Properties predicted by machine learning for possibly hypothetical materials.

We ran ML-r²SCAN+rVV10 on GaS monolayer/Zn(101̄0) and found that its work per unit area to rigidly separate the interface is 0.31 J m⁻². When a CaNiRhP₂(001) slab in I4̄m2 is calculated with ML-r2SCAN, the specific surface energy is 1.05 J m⁻². We ran ML-HSE06 + SOC on the InₓGa₁₋ₓAs (x = 0.3125)/GaAs₁₋ₓSbₓ (x = 0.25) heterojunction (substrate: InP(001)) (remark: this method failed a lab check) and found that its conduction band offset of GaAs₀.₇₅Sb₀.₂₅ with respect to In₀.₃₁₂₅Ga₀.₆₈₇₅As is 0.23 eV. We ran ML-HSE06 + SOC on the InₓGa₁₋ₓAs (x = 0.8125)/AlₓGa₁₋ₓAs (x = 0.25) heterojunction (substrate: InP(001)) (remark: this method failed a lab check) and found that its conduction band offset of Al₀.₂₅Ga₀.₇₅As with respect to In₀.₈₁₂₅Ga₀.₁₈₇₅As is 0.56 eV. We ran ML-r²SCAN with HSE06 band edges on a Cl_{O} center in magnesium dititanate (MgTi₂O₅) in Cmcm (remark: further charges may be stable) and found that its (+1/0) charge transition level above the VBM is 4.01 eV. When Sb₃Pt deposited on a-Al₂O₃ is calculated with ML-r2SCAN (remark: a learned potential made the glass), the unrelaxed Wad is 0.20 J m⁻². When a LaAu₄B₄(101) slab in P4₂/n is calculated with ML-RPBE, the E_ads(O) from RPBE is -0.93 eV. We ran ML-r²SCAN+rVV10 on LaY₃Er₄N₈ in P4/mmm (remark: 4f levels left out) and found that its predicted E_gap is 0.20 eV. When a Sc_{Nb} center in K₂CuNbSe₄ in Fddd is calculated with an ML model of the study of a defect (r²SCAN+rVV10, against HSE06's band edges, with one trapped carrier's self-interaction removed) (remark: further charges may be stable), the defect formation enthalpy at mid-gap EF under the growth conditions most favourable to the defect is 1.28 eV. When AgSi₂P₃ in Imm2 is calculated with ML-HSE06, the predicted E_gap is 0.10 eV. When a-Ta₁₈Hf₆.₄Al₃.₇Nb₂.₄O₆₉.₅ is calculated with ML-r²SCAN+rVV10 (remark: a learned potential made the glass), the formation energy is -3.16 eV per atom. We ran ML-r2SCAN on Al3V2Zn9Cr8Mo8 in P4mm and found that its predicted E_gap is 0.00 eV. We ran ML-r²SCAN+rVV10 on amorphous Hf50Ti23La17Al10 oxide (remark: a learned potential made the glass) and found that its mass per unit volume is 7.17 g/cc. When a-Si₂₀.₄Ge₁₀.₄Ca₃.₈O₆₅.₄ is calculated with ML-r2SCAN (remark: a learned potential made the glass), the ε(0) is 5.46. When LaEr3Se3S2 in Cmcm is calculated with ML-r2SCAN, the modulus of elasticity in shear is 42.0 GPa. When Rb₅AgP₆O₁₈ in Cmc2₁ is calculated with ML-r2SCAN, the ε_elec from r2SCAN is 2.33. We ran ML-r²SCAN+rVV10 on BiOBr monolayer/ZrC(100) and found that its work per unit area to rigidly separate the interface is 0.38 J m⁻². We ran ML-HSE06 on CdTi₂S₅ in Cmcm and found that its E_f is -1.20 eV per atom. We ran ML-r²SCAN+rVV10 on the (131) surface of Al6O5 in C2/m and found that its electron work function is 3.45 eV. We ran ML-r²SCAN+rVV10 with HSE06 band edges on WSe₂(0001) (P6₃/mmc) with a SrO(100) (Fm3̄m) overlayer and found that its valence band offset of SrO with respect to WSe₂ is -0.14 eV. When the germanium–vanadium anti-site defect pair in V₃GeHg in Cmcm (charge: 0) is calculated with ML-r2SCAN, the site-exchange energy for two neighboring atoms is 1.96 eV. When LiVSeS in P6₃mc is calculated with ML-r²SCAN and r²SCAN+rVV10, the static dielectric constant ε0 is 17.9. We ran ML-r²SCAN+rVV10 on Na₂CuAuBr₆ in P1 and found that its hole effective mass mh* is 2.87 m₀. When MoIr₂ in Pnma is calculated with ML-r2SCAN, the Drude plasma frequency is 3.55 eV. We ran ML-r²SCAN+rVV10 on a TiN(001)/LiYF₄(112) (scheelite structure) stack (remark: this method failed a lab check) and found that its interfacial work of separation is 0.65 J m⁻². When a Ca₅Si₆(010) slab in Cmmm is calculated with ML-r2SCAN, the electron work function is 2.05 eV. We ran ML-r2SCAN on Li₄IrO₄ in P2/c and found that its modulus of elasticity in shear is 42.8 GPa. We ran ML-r2SCAN on NbHf₄Ir in F4̄3m and found that its Drude plasma frequency is 1.92 eV. When the InₓGa₁₋ₓAs (x = 0.125)/AlAs₁₋ₓPₓ (x = 0.625) heterojunction (substrate: GaAs(001)) is calculated with ML-HSE06 + SOC (remark: this method failed a lab check), the conduction band offset of AlAs₀.₃₇₅P₀.₆₂₅ with respect to In₀.₁₂₅Ga₀.₈₇₅As is -0.04 eV. When Cr and Ru on each other's sites in Ta6CrRu5 in Cmmm (charge: 0) is calculated with ML-r2SCAN, the site-exchange energy for two neighboring atoms is -0.27 eV. When SrTiO₃(100) (Pm3̄m) with a SnS(100) (Pnma) overlayer is calculated with ML-r²SCAN+rVV10 with HSE06 band edges, the valence band offset of SnS with respect to SrTiO₃ is 2.38 eV. When Rb₂SrPbBr₆ in P2₁/c is calculated with ML-r²SCAN+rVV10, the hole effective mass mh* is 2.88 m₀.